These calculated values have been blurred a little, so none is exact

With approximate HSE06, we obtain for the nearest-neighbour pair of an extra F atom between lattice sites and the C_O substitutional defect in α-quartz SiO2 (remark: C_O–F_i(-3) can rearrange into a lower defect; C_O–F_i(-3) may not be converged; C_O–F_i can rearrange into a lower defect; F_i can rearrange into a lower defect) a Fermi-level-dependent binding energy at the conduction band's bottom of -0.85 eV.

With approximate HSE06, we obtain for substitutional N on the O site directly beside a single In atom replacing Ga in monoclinic Ga2O3 (remark: In_Ga–N_O(+4) can rearrange into a lower defect; In_Ga–N_O(+4) has rearranged away from the named sites; In_Ga–N_O(+4) may not be converged; the host may rearrange around In_Ga–N_O(+4)) a reaction energy gain for In_Ga(0) + N_O(+4) → In_Ga–N_O(+4) of -0.97 eV.

Calculations on the F_O-N_O complex in θ-Al2O3 [C2/m] with approximate HSE06 yield a binding energy in the neutral charge state of 4.52 eV.

Calculations on a nearest-neighbor pair of a Ti_Si substitution and N in place of one C atom in 4H-SiC [P63mc] with approximate HSE06 yield a pair binding energy at total charge 0 of 1.21 eV.

Calculations on an extra F atom between lattice sites with the C_Ga substitutional defect as its nearest neighbour in α-GaN with approximate HSE06 (remark: C_Ga–F_i can rearrange into a lower defect; F_i can rearrange into a lower defect) yield a reaction energy gain for C_Ga(+1) + F_i(0) → C_Ga–F_i(+1) of 2.29 eV.

With approximate HSE06, we obtain for an extra F atom between lattice sites directly beside an interstitial H atom in crystalline InGaZnO4, with Ga and Zn ordered in rows (remark: F_i can rearrange into a lower defect) an equilibrium binding energy at mid-gap of 0.97 eV.

With approximate HSE06, we obtain for Si substituting for C paired with a H interstitial in diamond (remark: Si_C–H_i(0) is lower with its parts further apart) a binding energy of the neutral pair of -0.53 eV.

With approximate HSE06, we obtain for the F_O-Zr_Hf complex in monoclinic HfO2 a binding energy (positive if they attract) (between neutral defects) of -0.21 eV.

With approximate HSE06, we obtain for an empty S lattice site adjacent to a vacancy left by a missing S atom in zinc-blende ZnS a complex binding energy for total charge +2 of 0.53 eV.

With approximate HSE06, we obtain for a complex of N at an O site and a H_i interstitial in rhombohedral LaAlO3 a complex binding energy, N_O(-1) + H_i(-1) → N_O–H_i(-2) of -0.12 eV.

Calculations on a complex of a F_O substitution and Ga replacing a Hf atom in HfZrO4 [Pc] (an ordered alloy) with approximate HSE06 (remark: the host may rearrange around F_O–Ga_Hf(-2); some electrons of Ga_Hf(-3) may be the host's own; the host may rearrange around Ga_Hf(-3)) yield a Fermi-level-dependent binding energy at the conduction band's bottom of 0.33 eV.

Calculations on F on O's site next to Ga on Zr's site in baddeleyite (ZrO2) with approximate HSE06 yield a pair binding energy at total charge -2 of 0.78 eV.

With approximate HSE06, we obtain for Zr on the La sublattice in the first coordination shell of the Si-on-La substitution in hexagonal La2O3 (remark: the host may rearrange around Si_La–Zr_La(0)) a defect-pair binding energy for Si_La(-1) + Zr_La(+1) → Si_La–Zr_La(0) of 1.1 eV.

Calculations on a nearest-neighbor pair of N substituting for Se and N in place of one Se atom in 2H-WSe2 [P63/mmc] with approximate HSE06 yield a binding energy in the neutral charge state of 0.07 eV.

Calculations on the Ga-on-Si substitution adjacent to one As atom in place of a host Si atom in diamond cubic Si [Fd-3m] with approximate HSE06 yield a binding energy with the Fermi level at the conduction band's bottom of 0.25 eV.

Calculations on Cd on In's site next to Se on P's site in zinc-blende InP with approximate HSE06 yield a fixed-charge binding energy for Cd_In(-1) + Se_P(+1) → Cd_In–Se_P(0) of 0.44 eV.

Calculations on Mo in place of one In atom paired with Zr on the In site in bixbyite In2O3 with approximate HSE06 yield an energy gain upon Mo_In(+1) + Zr_In(+1) → Mo_In–Zr_In(+2) of -0.14 eV.

With approximate HSE06, we obtain for a complex of one C atom in place of a host N atom and B on the Si sublattice at nearest-neighbour separation in beta-Si3N4 a binding energy for all-neutral constituents of 1.23 eV.

Calculations on the nearest-neighbour configuration of Si occupying one Al site and a vacant N site in wurtzite AlN [P63mc] with approximate HSE06 yield a binding energy associated with Si_Al(+1) + v_N(+1) → Si_Al–v_N(+2) of -0.82 eV.

Calculations on a nearest-neighbor pair of the O vacancy and Si substituting for Y in bixbyite Y2O3 with approximate HSE06 yield a pair binding energy (Si_Y(+1) + v_O(+2) → Si_Y–v_O(+3)) of 0.84 eV.

With approximate HSE06, we obtain for Cl on S's site next to Ti on Mo's site in bulk 2H-MoS2 a binding energy (positive if they attract) (between neutral defects) of 1.64 eV.

Calculations on Cl on the Se sublattice paired with a vacancy on the Zn sublattice at nearest-neighbour distance in zinc-blende ZnSe with approximate HSE06 yield a binding energy when E_F lies at mid-gap of 1.12 eV.

Calculations on In occupying one Sn site immediately neighbouring In occupying one Sn site in litharge-type SnO with approximate HSE06 yield a binding energy (positive if they attract) (In_Sn(-1) + In_Sn(-1) → In_Sn–In_Sn(-2)) of -0.01 eV.

Calculations on As at a site normally held by Ga and substitutional As on the Ga site side by side in ZB GaAs with approximate HSE06 yield a binding energy of the pair in charge state +2 of 0.32 eV.